Estimates for ideal, clean interfaces

We ran ML-estimated r²SCAN+rVV10 on a film of Mo3Al2C(100) on InNbO4(11-1) (remark: this method failed a lab check: work of separation) and found that its work per unit area to separate the interface into two free surfaces is 2.2 J m-2.
When a film of VN(100) on MgPd(111) is calculated with ML-estimated r²SCAN+rVV10, the work per unit area to separate the interface into two free surfaces is 1.8 J m-2.
When a film of Nb4N5(001) on PbSe(100) is calculated with ML-estimated r²SCAN+rVV10 (remark: this method failed a lab check: work of separation), the work per unit area to separate the interface into two free surfaces is 0.9 J m-2.
When a film of Mo3B2(100) on LiAlSi(110) is calculated with ML-estimated r²SCAN+rVV10 (remark: this method failed a lab check: work of separation), the work per unit area to separate the interface into two free surfaces is 2.8 J m-2.
When a film of Ti2GaN(0001) on TiSe(10-10) is calculated with ML-estimated r²SCAN+rVV10, the work per unit area to separate the interface into two free surfaces is 2.8 J m-2.
We ran ML-estimated r²SCAN+rVV10 on a film of NbPd3(001) on GaSb(100) (remark: this method failed a lab check: work of separation) and found that its work per unit area to separate the interface into two free surfaces is 2.8 J m-2.
We ran ML-estimated r²SCAN+rVV10 on a film of NiTe2(0001) on WC(10-10) and found that its work per unit area to separate the interface into two free surfaces is 1 J m-2.
When a film of PdTe2(0001) on BeS(111)B is calculated with ML-estimated r²SCAN+rVV10 (remark: this method failed a lab check: work of separation), the work per unit area to separate the interface into two free surfaces is 0.4 J m-2.
When P4/mmm FePt(100) on R-3c LaCuO3(01-12) is calculated with ML-estimated r²SCAN+rVV10, the work per unit area to separate the interface into two free surfaces is 4.3 J m-2.
We ran ML-estimated r²SCAN+rVV10 on the Pb(001)/Si-terminated 312 MAX-type Ti3SiC2(0001) interface (remark: this method has passed no lab check, and failed one on pairs that react) and found that its reversible work per unit area to separate the interface into two free surfaces is 1.1 J m-2.
We ran ML-estimated r²SCAN+rVV10 on a film of MgSb2O6(001) on SrSi6N8(100) and found that its work per unit area to separate the interface into two free surfaces is 3.9 J m-2.
We ran ML-estimated r²SCAN+rVV10 on a film of Cu3Au(100) on TiAl3(112) and found that its work per unit area to separate the interface into two free surfaces is 3.7 J m-2.
We ran ML-estimated r²SCAN+rVV10 on Pm-3n Nb3Pt(100) on I-4 ZnAl2Te4(100) (remark: this method failed a lab check: work of separation) and found that its work per unit area to separate the interface into two free surfaces is 2.1 J m-2.
When a film of Ir(100) on Al(100) is calculated with ML-estimated r²SCAN+rVV10, the work per unit area to separate the interface into two free surfaces is 6.6 J m-2.
We ran ML-estimated r²SCAN+rVV10 on I4/mcm V5Si3(101) on Pnnm CuSe2(010) and found that its work per unit area to separate the interface into two free surfaces is 3.1 J m-2.
We ran ML-estimated r²SCAN+rVV10 on a film of hexagonal BN(0001) on HfGeO4(103) and found that its work per unit area to separate the interface into two free surfaces is 0.4 J m-2.
We ran ML-estimated r²SCAN+rVV10 on a film of TiAl(101) on AlGaAs2(112) [zincblende (110)] (remark: this method failed a lab check: work of separation) and found that its work per unit area to separate the interface into two free surfaces is 1.8 J m-2.
We ran ML-estimated r²SCAN+rVV10 on Pm-3m TmIn3(100) on Fm-3m NbC(100) and found that its work per unit area to separate the interface into two free surfaces is 2.2 J m-2.
When a film of Mg3Sb2(0001) on BaMg2Sb2(0001) is calculated with ML-estimated r²SCAN+rVV10, the work per unit area to separate the interface into two free surfaces is 1.3 J m-2.
We ran ML-estimated r²SCAN+rVV10 on the RuAl(110)/delafossite-type PdCoO2(01−11) interface (remark: this method has passed no lab check, and failed one on pairs that react) and found that its reversible work per unit area to separate the interface into two free surfaces is 2.9 J m-2.
We ran ML-estimated r²SCAN+rVV10 on a film of GdScO3(100) on GdGaO3(100) and found that its work per unit area to separate the interface into two free surfaces is 3.2 J m-2.
We ran ML-estimated r²SCAN+rVV10 on a film of FeRh(110) on ThSe2(001) (remark: this method failed a lab check: work of separation) and found that its work per unit area to separate the interface into two free surfaces is 1.7 J m-2.
When Pm-3m HfRu(100) on Fm-3m Pt(100) is calculated with ML-estimated r²SCAN+rVV10, the work per unit area to separate the interface into two free surfaces is 6.6 J m-2.
We ran ML-estimated r²SCAN+rVV10 on a film of Cu3Al(100) on Cs2HgO2(101) (remark: this method failed a lab check: work of separation) and found that its work per unit area to separate the interface into two free surfaces is 0.3 J m-2.